Estimates for ideal, clean interfaces

Compound; Functional; Remark; Ideal work of separation (W_sep) [J m-2]
hexagonal Ru (0001)/tetragonal Ca4As2O (001) interface; estimated r²SCAN+rVV10; this method failed a lab check: work of separation; 1.68
Fm-3m ThGe(100) on R-3m NiBr2(0001); estimated r²SCAN+rVV10; this method failed a lab check: work of separation; 0.43